These calculated values have been blurred a little, so none is exact.

The table lists the approximate r2SCAN meta-GGA minimum energy found with respect to the nearest pair for charge -1 and defect–defect distance 4.76 Å for Sb incorporated on the Sn sublattice adjacent to Zn incorporated on the Sn sublattice (Sb_Sn–Zn_Sn) in rutile SnO2 as 0.45 eV.
In this work, the solute–vacancy binding energy Eb (Eb > 0 for attraction) for the Ta–vacancy pair moving on the Rh sublattice in Rh (Fm-3m, No. 225, fcc) at the approximate r2SCAN meta-GGA level is about -0.03 eV.
If approximate r2SCAN+rVV10 is used for WSe2 monolayer supported on Pb(110), the resulting unrelaxed work of adhesion is 0.13 J m-2.
Evaluating the interfacial segregation energy (Si bulk reference) for Cu as an interstitial at the interface of Si0.75Ge0.25 on Si(001) (0.84×10¹⁴ per cm²) (remark: the alloy is an ordered stand-in) with approximate r2SCAN meta-GGA gives about -0.01 eV.
Note on F on O's site next to interstitial O in HfO2 (Pca21) (remark: the host may rearrange around F_O–O_i(+1); the host may rearrange around F_O–O_i(0)): metastable E(+/0) - E_VBM with approximate HSE06 hybrid DFT is 2.2 eV.
